Machine-learning estimates, not calculations

When Ti5Te4(110) on top of tetragonal MoO2(100) is calculated with surrogate r2SCAN+rVV10, the work of separation is 1.1 J/m^2.

We ran surrogate r2SCAN+rVV10 on Ni3Si(100) on top of Sr4As2O(001) (remark: this method failed a lab check: work of separation) and found that its work of separation is 1.8 J/m^2.

When In(110) on top of PtSi(101) is calculated with surrogate r2SCAN+rVV10, the work of separation is 1.9 J/m^2.

When Fd-3m ZrW2(111) on Cmcm NiB(010) is calculated with surrogate r2SCAN+rVV10, the work of separation is 4.4 J/m^2.

We ran surrogate r2SCAN+rVV10 on LaNbO4(22-1) on top of Bi4O7(010) and found that its work of separation is 1 J/m^2.

When Ti6O(0001) on top of YCo5(11-21) is calculated with surrogate r2SCAN+rVV10, the work of separation is 4.5 J/m^2.

We ran surrogate r2SCAN+rVV10 on Pt2Si3(10-10) on top of Fe(100) and found that its work of separation is 3.9 J/m^2.

We ran surrogate r2SCAN+rVV10 on RuO2(100) on top of Ti3SiC2(10-12) and found that its work of separation is 4.5 J/m^2.

We ran surrogate r2SCAN+rVV10 on Nb2GaC(0001) on top of Zr5Si3(10-10) and found that its work of separation is 4.4 J/m^2.

We ran surrogate r2SCAN+rVV10 on ThTe(110) on top of ZrMo2(100) and found that its work of separation is 2.9 J/m^2.

When Pa(110) on top of Zr2Se(010) is calculated with surrogate r2SCAN+rVV10, the work of separation is 2.8 J/m^2.

When GdVO4(100) on top of BiPO4(10-10) is calculated with surrogate r2SCAN+rVV10, the work of separation is 1.3 J/m^2.

When Pnnm PtGe2(010) on P63/mmc NbSe2(0001) is calculated with surrogate r2SCAN+rVV10, the work of separation is 0.9 J/m^2.

We ran surrogate r2SCAN+rVV10 on TaRu(111) on top of Ge2ON2(100) (remark: this method failed a lab check: work of separation) and found that its work of separation is 3.6 J/m^2.

We ran surrogate r2SCAN+rVV10 on R-3m Y2C(10-14) on Fm-3m Au(100) and found that its work of separation is 3.1 J/m^2.

We ran surrogate r2SCAN+rVV10 on I4/mmm In(110) on I41/amd TbAsO4(110) (remark: this method failed a lab check: work of separation) and found that its work of separation is 0.5 J/m^2.

We ran surrogate r2SCAN+rVV10 on PaAs2(001) on top of ScGe2(021) and found that its work of separation is 1.4 J/m^2.

We ran surrogate r2SCAN+rVV10 on α-W(110) on top of FeRh(100) and found that its work of separation is 4.9 J/m^2.

We ran surrogate r2SCAN+rVV10 on the Ir(111)/C49-type TiSi2(010) interface (remark: this method has passed no lab check, and failed one on pairs that react) and found that its work of separation is 4.6 J/m^2.

When Pnma NaMgF3(010) on P-43m Cu3TaSe4(110) is calculated with surrogate r2SCAN+rVV10, the work of separation is 0.4 J/m^2.

When P6222 NbSi2(10-10) on Cmc21 Ag2GeS3(100) is calculated with surrogate r2SCAN+rVV10 (remark: this method failed a lab check: work of separation), the work of separation is 1.6 J/m^2.

We ran surrogate r2SCAN+rVV10 on the Ag(001)/Si-terminated W5Si3(110) interface (remark: this method has passed no lab check, and failed one on pairs that react) and found that its work of separation is 2 J/m^2.

When Sb(01-15) on top of RuAl2(101) is calculated with surrogate r2SCAN+rVV10 (remark: this method failed a lab check: work of separation), the work of separation is 1.4 J/m^2.

When Cr3C2(001) on top of Nb2O5(100) is calculated with surrogate r2SCAN+rVV10 (remark: this method failed a lab check: work of separation), the work of separation is 2.7 J/m^2.

When Ca4Bi2O(001) on top of CsPbF3(110) is calculated with surrogate r2SCAN+rVV10, the work of separation is 0.6 J/m^2.

We ran surrogate r2SCAN+rVV10 on Fd-3m LaMg2(100) on Fm-3m KF(100) (remark: this method failed a lab check: work of separation) and found that its work of separation is 0.5 J/m^2.

We ran surrogate r2SCAN+rVV10 on Dy(10-10) on top of Ni2Si(101) and found that its work of separation is 3.6 J/m^2.

We ran surrogate r2SCAN+rVV10 on YN(100) on top of RbCaF3(110) and found that its work of separation is 0.5 J/m^2.

When YbIn(100) on top of IrGe(011) is calculated with surrogate r2SCAN+rVV10, the work of separation is 2.8 J/m^2.

We ran surrogate r2SCAN+rVV10 on Y2C(0001) on top of cubic ZrO2(111) (remark: this method failed a lab check: work of separation) and found that its work of separation is 2.2 J/m^2.

When HfSiS(001) on top of W5Si3(100) is calculated with surrogate r2SCAN+rVV10, the work of separation is 1.3 J/m^2.

We ran surrogate r2SCAN+rVV10 on Y2BiO2(001) on top of ZrAl3(001) and found that its work of separation is 2.4 J/m^2.